monoclinic Al2Y3Zn4 [#12] was studied in ML-DFT-r2SCAN, where its plasma frequency equals 3.90 eV.
Sc4Ta4Ti7Nb [P3m1] was studied in ML-DFT-r2SCAN, where its plasma frequency equals 2.21 eV.